ML estimates for materials that may not exist:

ML-DFT (r2SCAN) predicts that orthorhombic Ag1 Cu6 (space group Immm, no. 71) has a bare plasma frequency ωpl of 8.40 eV.
ML-DFT (r2SCAN) predicts that monoclinic Ag1 P8 Rb3 Te3 Ti4 (space group Pm, no. 6) has a bare plasma frequency ωpl of 1.35 eV.
ML-DFT (r2SCAN) gives monoclinic Ga5 O4 Ru1 (space group C2/m, no. 12) a bare plasma frequency ωpl of 2.67 eV.
ML-DFT (r2SCAN) predicts that MgHfCu4 (space group Fm-3m) has a bare plasma frequency ωpl of 4.18 eV.
ML-DFT (r2SCAN) gives monoclinic In2 Ni1 Pt2 Sb1 Zr3 (space group Pm, no. 6) a bare plasma frequency ωpl of 2.00 eV.
ML-DFT (r2SCAN) gives Al9Cr4Ni5 (space group P-42m) a bare plasma frequency ωpl of 2.07 eV.
ML-DFT (r2SCAN) predicts that orthorhombic Al2 Co3 Ti1 (space group Cmmm, no. 65) has a bare plasma frequency ωpl of 3.49 eV.
ML-DFT (r2SCAN) predicts that Mn4ZnInSb2 (space group P-6m2) has a bare plasma frequency ωpl of 2.88 eV.
ML-DFT (r2SCAN) gives Zr2V3W5C9 (space group P-1) a bare plasma frequency ωpl of 2.99 eV.
ML-DFT (r2SCAN) predicts that tetragonal Ni6 Se1 Zr2 (space group P4₂/m, no. 84) has a bare plasma frequency ωpl of 2.38 eV.
ML-DFT (r2SCAN) gives orthorhombic Ir3 Nb8 W5 (space group Pmmm, no. 47) a bare plasma frequency ωpl of 4.26 eV.
ML-DFT (r2SCAN) predicts that Ni3Ru2Pd (space group P4/mmm) has a bare plasma frequency ωpl of 5.30 eV.